Estimates from a network trained on simulations for known or invented materials (not first-principles results)

Compound & Symmetry & System & Theory & Remark & Result \\
\hline
GdSi on CdSe(10-10) & - & - & ML-r²SCAN & - & interfacial energy σ -0.93 J/m2 \\
AgCrF4 (silver chromium fluoride) & No. 14 & - & ML-r2SCAN+U & - & G 23.7 GPa \\
pyrite-type zinc disulfide & - & - & ML-HSE & - & total (electronic + ionic) dielectric constant 14.8 \\
Y4NiP & P4/mcc & Ni and Y on each other's sites, charge: 0 & ML-r²SCAN & - & antisite pair formation energy (nearby sites) 3.19 eV \\
amorphous Ga45Sn32Zn23 oxide & - & - & ML-r²SCAN & a learned potential made the glass & static relative permittivity 13.3 \\
Sr3Ga2Si3 (strontium gallium silicide) & No. 63 & - & ML-HSE & - & estimated electronic band gap 0.00 eV \\
melt-quenched amorphous Ge37Si6S57 (at.%) & - & - & ML-r2SCAN+D3 & a learned potential made the glass & E_form -0.29 eV/atom \\
chromium difluoride dioxide & No. 63 & - & ML-r2SCAN and r2SCAN+rVV10 & - & total (electronic + ionic) dielectric constant 5.51 \\
ZnAl6Si2 (zinc aluminum silicide) & No. 12 & (110) slab & ML-RPBE & - & Ead of N using RPBE -0.79 eV \\
melt-quenched amorphous Ta18Te5S77 (at.%) & - & - & ML-r2SCAN+rVV10 & a learned potential made the glass & Young's modulus (Y) 21.3 GPa \\
a-Ti0.8Sc0.2O1.9 on top of 4H-SiC & - & - & ML-r2SCAN with hybrid band edges & a learned potential made the glass; this method failed a lab check & CBM of Ti0.8Sc0.2O1.9 relative to 4H-SiC -0.36 eV \\
Cu3Al(100) [Pmmn]/Cs2SnCl6(111) [Fm-3m] Schottky contact & - & - & ML-r2SCAN+rVV10 with HSE06 band edges & this method failed a lab check & Schottky barrier to the conduction band 0.40 eV \\